Machine-learning estimates, not calculations

ML-estimated r²SCAN+rVV10 predicts that a film of TiTc(110) [Pm3̄m] on MoB(001) [I4₁/amd] has a work of separation (WoS) of 5.49 J/m².
ML-estimated r²SCAN+rVV10 gives a film of Ti₆O(0001) [P3̄1c] on Cu₃Au(111) [Pm3̄m] a work of separation (WoS) of 4.02 J/m².
ML-estimated r²SCAN+rVV10 gives Ibam Ti6Ge5(010) on Pnma YScO3(100) (remark: this method failed a lab check: work of separation) a work of separation (WoS) of 1.83 J/m².
ML-estimated r²SCAN+rVV10 predicts that a film of Ta₃B₂(111) [P4/mbm] on Ti₂O(011̄1) [P3̄m1] has a work of separation (WoS) of 4.44 J/m².
ML-estimated r²SCAN+rVV10 gives a film of HfRu(111) [Pm3̄m] on Ni₃C(011̄2) [R3̄c] a work of separation (WoS) of 4.74 J/m².
ML-estimated r²SCAN+rVV10 predicts that a film of GaAs(111)B [F4̄3m] on CdF₂(111) [Fm3̄m] has a work of separation (WoS) of 0.72 J/m².
ML-estimated r²SCAN+rVV10 gives a film of Ir(110) [Fm3̄m] on MoSe₂(0001) [P6₃/mmc] (remark: this method failed a lab check: work of separation) a work of separation (WoS) of 1.47 J/m².
ML-estimated r²SCAN+rVV10 predicts that a film of YRh₂(100) [Fd3̄m] on Pd₄Se(001) [P4̄2₁c] has a work of separation (WoS) of 4.49 J/m².
ML-estimated r²SCAN+rVV10 predicts that the molybdenum disilicide-structured WSi₂(101)/CuPd(110) interface (remark: this method has passed no lab check, and failed one on pairs that react) has an interfacial cleavage energy of 3.88 J/m².
ML-estimated r²SCAN+rVV10 predicts that Pnma ZrGe(110) on P63mc GaN(11-20) (remark: this method failed a lab check: work of separation) has a work of separation (WoS) of 1.82 J/m².
ML-estimated r²SCAN+rVV10 gives P6/mmm ThNi2(10-11) on C2/m Nb6C5(110) a work of separation (WoS) of 3.47 J/m².
ML-estimated r²SCAN+rVV10 gives the Mo-terminated CuAl2-structured Mo₂B(001)/Fe(110) interface (remark: this method has passed no lab check, and failed one on pairs that react) an interfacial cleavage energy of 5.01 J/m².
ML-estimated r²SCAN+rVV10 gives a film of Al(100) [Fm3̄m] on Mn₂Au(110) [I4/mmm] a work of separation (WoS) of 2.69 J/m².
ML-estimated r²SCAN+rVV10 gives the bismite-structured Bi₂O₃(010)/Pd(001) interface (remark: this method failed a lab check: a work of adhesion's change between two substrates) an interfacial cleavage energy of 1.11 J/m².
ML-estimated r²SCAN+rVV10 predicts that a film of WC(101̄1) [P6̄m2] on Sc₅Si₃(101̄0) [P6₃/mcm] has a work of separation (WoS) of 4.21 J/m².
ML-estimated r²SCAN+rVV10 predicts that R-3m B(11-20) on P2/c MgWO4(110) has a work of separation (WoS) of 2.48 J/m².
ML-estimated r²SCAN+rVV10 gives a film of AgScSe₂(101̄2) [P3̄m1] on BaAgP(101̄2) [P6₃/mmc] a work of separation (WoS) of 1 J/m².
ML-estimated r²SCAN+rVV10 predicts that a film of LaPt₂(110) [Fd3̄m] on Pt(110) [Fm3̄m] has a work of separation (WoS) of 4.43 J/m².
ML-estimated r²SCAN+rVV10 gives the Ga₂O₃(112̄0) (corundum type)/Co(0001) interface (remark: this method failed a lab check: a work of adhesion's change between two substrates) an interfacial cleavage energy of 1.63 J/m².
ML-estimated r²SCAN+rVV10 predicts that a film of YB₂(112̄0) [P6/mmm] on La₃TaO₇(001) [Cmcm] (remark: this method failed a lab check: work of separation) has a work of separation (WoS) of 2.84 J/m².
ML-estimated r²SCAN+rVV10 gives a film of Nb₅Te₄(100) [I4/m] on CdSe(110) [F4̄3m] (remark: this method failed a lab check: work of separation) a work of separation (WoS) of 0.23 J/m².
ML-estimated r²SCAN+rVV10 predicts that a film of CuScO₂(101̄0) [P6₃/mmc] on Ca₃GeO(110) [Imma] has a work of separation (WoS) of 1.36 J/m².
ML-estimated r²SCAN+rVV10 predicts that C2/m Nb2Se(100) on Pm-3m CsAu(110) (remark: this method failed a lab check: work of separation) has a work of separation (WoS) of 0.85 J/m².
ML-estimated r²SCAN+rVV10 gives a film of Co(101̄1) [P6₃/mmc] on Te₂SO₇(110) [Pmn2₁] (remark: this method failed a lab check: work of separation) a work of separation (WoS) of 1.57 J/m².